Machine-learning estimates for known or invented materials

With ML-r2SCAN meta-GGA, we obtain for Mg1 O4 Te1(021) surface (P2/c) an IP of 7.52 eV. Calculations on the (41-50) surface of Sc2(SO4)3 (R-3) with ML-r2SCAN meta-GGA yield an IP of 7.92 eV. Calculations on Cl4 Fr2 Ge1(110) surface (Cm) with ML-r²SCAN+rVV10 yield an IP of 5.18 eV. Calculations on C8H6N4O2(100) surface (P21/c) with ML-r2SCAN meta-GGA yield an IP of 5.87 eV. With ML-r²SCAN+rVV10, we obtain for the (011) surface of Ge(TeO3)2 (P21/c) an IP of 6.77 eV. Calculations on the (10-1) surface of Sr2NbN3 (C2/c) with ML-r2SCAN meta-GGA yield an IP of 2.82 eV. With ML-r2SCAN meta-GGA, we obtain for Al5 Hg4 Ni3 O16(111) surface (C2/m) an IP of 5.82 eV. Calculations on calcium tungstate(101) surface (I41/a) with ML-r²SCAN+rVV10 yield an IP of 6.51 eV. Calculations on Ge1 O8 Zr3(010) surface (C222) with ML-r²SCAN+U yield an IP of 7.57 eV. With ML-r2SCAN meta-GGA, we obtain for Cd2 In1 Li1 S4(102) surface (I-42m) an IP of 6.25 eV. Calculations on Ge1 Rh1 S4 Tl1(21-31) surface (R-3) with ML-r2SCAN meta-GGA yield an IP of 5.40 eV. Calculations on As1 Cd1 Ge1 P1(013) surface (I212121) with ML-r2SCAN meta-GGA yield an IP of 5.28 eV. Calculations on Ag4 Ba1 Ca1 O4(1110) surface (I-4m2) with ML-r2SCAN meta-GGA yield an IP of 4.28 eV. Calculations on Ge1 Na1 O5 V1(001) surface (P21/c) with ML-r²SCAN+rVV10 yield an IP of 7.17 eV. With ML-r2SCAN meta-GGA, we obtain for Cd1 Cs2 Lu2 Te6 Zn1(010) surface (P-1) an IP of 3.09 eV. With ML-r2SCAN meta-GGA, we obtain for O12 Ti3 Y4(0001) surface (R-3) an IP of 6.10 eV.